According to ML-DFT-r2SCAN, CoTi<sub>3</sub>Se<sub>6</sub> [P-31c] (remark: without LO-TO splitting) has a highest optical phonon frequency at Γ of 296 cm⁻¹.

At the ML-DFT-r2SCAN level, Ta<sub>2</sub>MoPd [P4/mmm] shows a plasma energy of 5.0 eV.

According to ML-DFT-r2SCAN, Sr<sub>2</sub>MgAgIr<sub>3</sub>Os [P3m1] has a formation energy of -0.2 eV atom⁻¹.

According to ML-r2SCAN+rVV10 with HSE06 band edges, the Ti (0001)/1L ZrS<sub>3</sub> junction (remark: this method failed a lab check) has an n-type barrier height of 0.1 eV.